At the ML-r2SCAN level, FeInPt2 [P4/mmm] shows an electronic density of states at the Fermi level N(EF) of 0.426 per eV per atom. At the ML-HSE06 level, FO3VZn [P-1] shows a refractive index of 2.00.